Sc3Rh3GeAs2 (P-62m), (10-10) surface; ML-r²SCAN; work function: 3.7 eV
Cu2AuInO4 (10-14) (R-3m); ML-r²SCAN; work function: 5.3 eV
Sr3Mg2CuBi3 (113) (P4/mmm); ML-r2SCAN+rVV10; work function: 3.3 eV
LaHf2N3 (112) (Cm); ML-r²SCAN; work function: 2.1 eV
Zn6Pr2YO9 (100) (Im-3m); ML-r2SCAN+rVV10; work function: 3.2 eV
MoCrNi6 (P4/mmm), (112) surface; ML-r²SCAN; work function: 5.0 eV
LaPt2In (110) (Fm-3m); ML-GGA-PBEsol; work function: 3.2 eV
Nb8Mn (20-1) (C2/m); ML-r²SCAN; work function: 3.8 eV
CaMnTiN3 (P4/nmm), (101) surface; ML-r²SCAN; work function: 3.4 eV
TbAuIn (P-62m), (10-10) surface; ML-r²SCAN; work function: 3.9 eV
Co3AuN (111) (Pm-3m); ML-GGA-PBEsol; work function: 5.4 eV
Sc2HfPt9 (001) (P4/mmm); ML-GGA-PBEsol; work function: 4.7 eV